compound; functional; remark; formation energy [eV/atom]
amorphous Ga–Ge–Si–Te–S (5 at.% Ga, 19 at.% Ge, 20 at.% Si, 17 at.% Te and 39 at.% S); ML-r2SCAN+D3; a learned potential made the glass; -0.31
amorphous Ge26Se13Sb13Te48; ML-r2SCAN+D3; a learned potential made the glass; 0.00